Rough figures, taken from calculations and perturbed at random

When a carbon–scandium defect pair (C$_{i}$–Sc$_{Si}$) in 4H-CSi is calculated with approximate hybrid DFT (HSE06), the ε(0/−1) − E$_v$ is 2.6 eV.

When a hydrogen–tungsten defect pair (H$_{i}$–W$_{Hf}$) in monoclinic HfO$_2$ (P2$_1$/c, monoclinic) is calculated with approximate hybrid DFT (HSE06), the ε(+1/0) − E$_v$ is 3.48 eV.